Calculated results with some random noise added

Compound	Symmetry	Case	Method	Remark	Result
α-Al2O3	-	C on Al's site next to La on Al's site	approximate HSE06	-	complex binding energy for total charge 0 0.94 eV
monoclinic ZrO2	P21/c	1NN complex of Nb on the Zr sublattice with a single Y atom replacing Zr	approximate HSE06	-	binding energy in the neutral charge state 3.13 eV
monoclinic HfO2	-	substitutional Nb on the Hf site and interstitial N on neighbouring sites	approximate HSE06	Nb_Hf–N_i can rearrange into a lower defect; N_i(-3) can rearrange into a lower defect; the host may rearrange around N_i(-3); N_i can rearrange into a lower defect	binding energy evaluated at the conduction band's bottom -0.16 eV
diamond cubic Si	Fd-3m	nearest-neighbor pair of a Li interstitial and substitutional Ga on the Si sublattice	approximate HSE06	-	fixed-charge binding energy (q = 0) 0.69 eV
4H-SiC	-	one H atom in an interstitial position with one As atom in place of a host Si atom as its nearest neighbour	approximate HSE06	-	pair binding energy for a Fermi level at the conduction band's bottom 0.31 eV
Hf0.5Zr0.5O2 in hafnia's polar orthorhombic form, with Hf and Zr in alternate (001) planes	-	Y_Zr substitutional defect and Al at a site normally held by Hf side by side	approximate HSE06	-	binding energy with the Fermi level at the conduction band's bottom -0.04 eV
α-quartz SiO2	-	S_O-Na_i pair	approximate HSE06	S_O–Na_i(+3) may not be converged; the host may rearrange around S_O–Na_i(+3); S_O(+2) may not be converged; the host may rearrange around S_O(+2)	binding energy (positive if they attract) (S_O(+2) + Na_i(+1) → S_O–Na_i(+3)) -2.12 eV